Estimates, from a fitted model

The ML-estimated thermal conductivity of MnNbTe₄ (room temperature) is 1.50 W/m·K.
The ML-estimated average volume per atom of Rb₀.₉₆Na₀.₀₄O (Pbam) (room temperature) is 21.9 Å^3.
The ML-estimated ion-clamped dielectric constant of Mg₂Sr₂As₂O (room temperature) is 7.2.
The ML-estimated average volume per atom of SrIrSn (room temperature) is 24.1 Å^3.